Surrogate-model predictions

Crystal  Space group  System  Theory  Result
Cu2O  Pn-3m  Br interstitial in the +1 charge state, cuprite  surrogate HSE06  long-range migration barrier 0.46 eV
TiC  -  K_Ti-V_Ti pair, rock-salt  estimated r2SCAN  long-range migration barrier 4.72 eV
monoclinic ZrO2  -  As(i) with charge +3  estimated r2SCAN  hopping barrier for long-range diffusion 3.07 eV
Al2O3  -  N in interstitial configuration in the +1 charge state, θ-phase  estimated r2SCAN  long-range migration barrier 1.54 eV
LiTaO3  R3c  boron migration by the interstitial mechanism, rhombohedral, charge +1  ML-estimated r2SCAN  energy barrier for diffusion (excluding formation) 1.2 eV
3C-SiC  -  Cu on interstitial sites carrying total charge 0  ML-predicted r2SCAN  migration barrier 1.28 eV
zinc-blende ZnTe  -  Ti_i carrying total charge +4  ML-r2SCAN  activation energy for migration 1.52 eV
Ge  -  Mn_int in charge state 0, diamond-cubic  estimated r2SCAN  kinetic barrier to long-range diffusion 0.33 eV
ZnS  -  interstitial Hf atoms with charge +2, zinc-blende  ML-HSE06  migration energy 1.35 eV
rhombohedral YOF  -  Cr in interstitial configuration [+2]  ML-predicted r2SCAN  migration energy 2.06 eV
Y2O3  -  interstitial N atom, q = +3, bixbyite  ML-r2SCAN  rate-limiting migration barrier 0.93 eV
HfO2  -  Hf-site Mn with an adjacent Hf vacancy in charge state -1, monoclinic  surrogate r2SCAN  activation energy for migration 2.96 eV
silicon  -  -2 state of diffusing C interstitials  surrogate r2SCAN  migration enthalpy 0.67 eV
ZrSiO4  I41/amd  migration of interstitial zinc, zircon-type, charge +2  surrogate r2SCAN  energy barrier for diffusion (excluding formation) 0.08 eV
cubic BN  -  N-site Se with an adjacent N vacancy in charge state +2  estimated HSE06  migration barrier 7.27 eV
LaAlO3  R-3c  Pd migration by the interstitial mechanism, rhombohedral, charge +2  ML-estimated r2SCAN  migration barrier 2.38 eV
BAs  -  interstitial Ti [+2], zinc-blende  ML-predicted HSE06  hopping barrier for long-range diffusion 2.78 eV
AlAs  -  vanadium diffusing interstitially, q=+3  surrogate hybrid DFT (HSE06)  migration barrier 1.54 eV
BeO  P6₃mc, no. 186  interstitial vanadium diffusion, wurtzite, charge state +1  ML-estimated hybrid DFT (HSE06)  migration barrier 1.32 eV
ZnO  P63mc  diffusing Ti interstitials carrying total charge +4, wurtzite  ML-predicted r2SCAN  migration energy 1.4 eV
rock-salt MgO  -  interstitial Cl with charge +1  ML-estimated HSE06  migration barrier 1.43 eV
TiSi2  -  Li_Ti with a neighbouring V_Ti, C54  surrogate r2SCAN  migration barrier 3.19 eV
C  Fd-3m  Al_C–V_C complex, q = 0, diamond-cubic  ML-predicted r2SCAN  migration enthalpy 8.29 eV
ZrN  Fm-3m  Ag migration by the vacancy mechanism, rock-salt, on N's site, paired with a vacancy of N  ML-predicted r2SCAN  migration energy 3.88 eV
Ir  Fm-3m  He migration by the interstitial mechanism, fcc  ML-predicted r2SCAN  diffusion barrier 0.36 eV
GeO2  P3121  +3 state of the W interstitial, α-quartz  ML-predicted r2SCAN  migration energy 1.41 eV
InP  -  Mo(i) with charge +4, zinc-blende  ML-estimated r2SCAN  hopping barrier for long-range diffusion 1.88 eV
bulk 2H-MoS2  -  interstitially diffusing Ru in the +1 charge state  ML-r2SCAN  long-range migration barrier 1.23 eV
HfSiO4  I41/amd  migration of interstitial Ta, zircon-type, charge +3  surrogate r2SCAN  migration barrier 0.63 eV
GaSb  -  vanadium interstitial migration, +2 charge state  surrogate r2SCAN  migration barrier 1.22 eV
TiO2  I41/amd  interstitial Zn in charge state +3, anatase  ML-predicted r2SCAN  diffusion barrier 1.01 eV
CdTe  -  -2 state of the Be_Cd-V_Cd pair, zinc-blende  estimated r2SCAN  activation energy for migration 1.56 eV